Approximate values from a learned model for possibly hypothetical materials (not first-principles results)

ML-HSE06+SOC run on In0.125Ga0.875As0.6875P0.3125/In0.125Ga0.875As on AlAs0.25P0.75(001) (remark: this method failed a lab check) finished: ΔEv (first layer relative to the second layer) = -0.19 eV
ML-HSE06+SOC run on interface of MgS0.8125Se0.0625Te0.125 with In0.6875Ga0.3125P grown on InP(001) (remark: this method failed a lab check) finished: ΔEv (first layer relative to the second layer) = -1.09 eV